{"compound": "monoclinic zirconium trisulfide (001) on hexagonal tungsten disulfide (0001)", "method": "ML-r2SCAN+rVV10", "interfacial dipole energy [eV]": -0.06}